# Output of a DFT surrogate for known or invented materials (not simulated directly)

Crystal  Symmetry  Functional  Remark  Result
C14H12BrNO  No. 2  ML-r2SCAN+rVV10  -  bulk modulus 12.3 GPa
SiGe (Ge content 90.625%)/SiGe (Ge content 50%) heterostructure, (001) orientation, at the in-plane lattice constant of Ge  -  ML-HSE06 with spin–orbit coupling  this method failed a lab check  VBO (Si0.09375Ge0.90625 relative to Si0.5Ge0.5) 0.23 eV